* Fe2Co3Ir8Rh3 (#160): ML-r2SCAN Fermi velocity v_F (rms) 3.0 ×10⁵ m/s
* Y2ScAlO (#123): ML-r2SCAN elastic anisotropy index Aᵁ 0.24
* H12AuC14S2N5F4 (C2/c): ML-r²SCAN+rVV10 shifted to the HSE06 gap direct-transition absorption coefficient α(589 nm) 0 per μm
* MgAl4VO8 (R3m): ML-r²SCAN+U estimated E_g (direct) 1.8 eV
* Hf6CrBi2 (P-62m): ML-r2SCAN ε″(633 nm) 22
* amorphous Ge70Pb30 oxide: ML-r²SCAN+rVV10 (remark: a learned potential made the glass) average number of nearest neighbors per cation 4.5
* La2Ir5Ge4 (#69): ML-r2SCAN interband ε_2 at 0.75 eV 34
* TiAlV3P (P-1): ML-r2SCAN mean sound velocity v_m 4.6 km/s
* BaSb2 (P21/c): ML-r2SCAN transverse acoustic velocity 1.6 km/s
* Sr2YPd9 (#166): ML-r2SCAN crystal binding energy relative to isolated atoms 4.3 eV atom⁻¹
* Mg18Zn3Ga5 (#223): ML-r2SCAN wavelength at the reflectance minimum 539 nm
* CaCdO2 (#166): ML-HSE06+D3 estimated E_g (direct) 3.7 eV
* AgPdTe3 (#2): ML-r²SCAN+rVV10 interband ε_2 at 0.5 eV 44
* Cs2Li2SiO4(-112) surface (#2), from the bulk band edges: ML-HSE06 electron affinity -1.4 eV
* orthorhombic W2C(101)/cubic BAs(111)A interface, fit 3: ML-r²SCAN+rVV10 interface dipole potential -0.2 eV
* Nd8InAl7O24 (#164): ML-r2SCAN cell volume per atom 11 Å³/atom
* cubic HfO2(111)/orthorhombic BaSiN2(010) interface: ML-r²SCAN+rVV10 with HSE06 band edges conduction band offset E_c(film) − E_c(substrate) -3.3 eV
* Ta4CoRu5 (#12): ML-r2SCAN ρλ along the most favorable axis 19 ×10⁻¹⁶ Ω m²
* TaHfVPt (Pmmm): ML-r2SCAN interband ε_2 at 1.25 eV 38
* Ba3Sc2P4 (#166): ML-r2SCAN cell volume per atom 31 Å³/atom
* BaGaNiAg4Rh12 (#121): ML-r2SCAN transverse acoustic velocity 2.3 km/s
* Ho6CoTe2 (#189): ML-r²SCAN+rVV10 Poisson's ratio σ 0.28
* RbNi2AlO6 (R-3): ML-r²SCAN+U shifted to the HSE06 gap c-axis refractive index at 589 nm 2.1
* CaI2 (Pnnm): ML-r²SCAN+rVV10 shifted to the HSE06 gap direct absorption edge (α = 1 μm⁻¹) 5.1 eV